ML estimates for real and hypothetical materials (not first-principles results).

formula, theory, remark, formation energy [eV/atom]
amorphous (SnO2)0.74(In2O3)0.105(ZnO)0.11(HfO2)0.044, ML-r²SCAN+rVV10, a learned potential made the glass, -1.8
amorphous Ir67Ca11B11Zr11 oxynitride with 58% N, ML-r²SCAN+rVV10, a learned potential made the glass, -1.1
"amorphous Al10B30C51N9 (at.%, ρ = 3.048 g/cm³)", ML-r²SCAN+rVV10, a learned potential made the glass, 0.2
amorphous (Ta2O5)0.4(La2O3)0.37(Al2O3)0.23, ML-r²SCAN+rVV10, a learned potential made the glass, -3.4
amorphous Si17Te46S37 (at.%), ML-r²SCAN+rVV10, a learned potential made the glass, -0.2
amorphous Sn oxynitride with 35% N, ML-r²SCAN+rVV10, a learned potential made the glass, -1.1
amorphous (SnO2)0.883(In2O3)0.078(Nb2O5)0.039, ML-r²SCAN+rVV10, a learned potential made the glass, -1.8
amorphous (Al2O3)0.333(ZnO)0.48(MgO)0.187, ML-r²SCAN+rVV10, a learned potential made the glass, -2.6